Formula; Space group; Theory; Zero-frequency electronic refractive index
SnBaAsN; C2221; ML-r2SCAN+rVV10 shifted to the HSE06 gap; 2.9
Ba4MgO7; Cm; ML-r2SCAN shifted to the HSE06 gap; 1.9
In2Hf9LaK3O27; Cm; ML-r2SCAN+rVV10 shifted to the HSE06 gap; 1.9
KLiLaHfF9; C2/m; ML-r2SCAN shifted to the HSE06 gap; 1.48
BiRbCs2O3; C2/m; ML-r2SCAN+rVV10 shifted to the HSE06 gap; 1.9
Bi6MgO20As4; P-1; ML-r2SCAN shifted to the HSE06 gap+SOC; 2.1
NiPbF6; R-3; ML-r2SCAN+U shifted to the HSE06 gap; 1.6
C8H20I4N2Pb; P21/c; ML-r2SCAN+rVV10 shifted to the HSE06 gap; 2.0